Crystal; Symmetry; Functional; Remark; Result
interface between ScNi2Ga and InGaP2(110); -; ML-r2SCAN meta-GGA; -; interfacial energy per unit area (γ_int) -0.12 J/m²
C18H20O4; P-1; ML-HSE06 hybrid DFT; -; predicted energy gap 4.17 eV
glassy As19S12Sb14Si9Te46; -; ML-r2SCAN+D3; a learned potential made the glass; predicted bandgap without tail states 1.22 eV
Tl2S; R-3m; ML-r2SCAN+rVV10; -; bulk elastic modulus 20.2 GPa